formula, space group, case, functional, remark, result
monoclinic TiCrFeNiF₁₁, Cc, -, ML-r2SCAN+U, without LO-TO splitting, top optical phonon 667 cm-1
ZrRu (110)/hexagonal cadmium selenide (101̄0) interface, -, -, ML-r2SCAN+rVV10 with HSE06 band edges, this method failed a lab check, electron barrier -0.18 eV
iridium (001) bonded to boron nitride (110) (zinc blende type), -, -, ML-r2SCAN+rVV10 with HSE06 band edges, -, electron barrier 3.45 eV
tetragonal lanthanum vanadate (LaVO₄), I4₁/a, "(001) surface plane, from the bulk band edges", ML-r2SCAN, -, ionization energy 7.28 eV
bismuth ferrite (112̄0)/yttrium oxyfluoride (0001) heterojunction, -, -, ML-r2SCAN+rVV10 with HSE06 band edges, -, valence offset (film less substrate) 0.62 eV
zirconium carbide/zinc oxide (0001) stack, -, -, ML-r2SCAN with HSE06 band edges, this method failed a lab check, electron barrier -0.31 eV
orthorhombic Rb₃WN₃(110) surface, Cmcm, -, ML-r2SCAN, -, surface energy 0.37 J/m2
monoclinic ordered Pd₂In₀.₅Al₀.₅, P2₁/m, -, ML-r2SCAN+rVV10, -, energy of formation -0.65 eV/atom